BaCu₅NiZn₂ (space group P4/mmm, no. 123) by ML-r²SCAN => mean imaginary dielectric constant ε₂ due to interband transitions at wavelengths of 800 to 2500 nm 38.5
ZnGa5Al4 (space group C2/m) by ML-r²SCAN => stiffness coefficient c12 52 GPa
Na(NH₃)₂NH₂ (space group C222₁, no. 20) by ML-r²SCAN+rVV10 => vibrational free energy at 50 K 208.4 meV per atom
YMgV₂ (space group Fm3̄m, no. 225), (110) slab by ML-r²SCAN => mean of the two principal surface stresses (tension positive) 0.74 N/m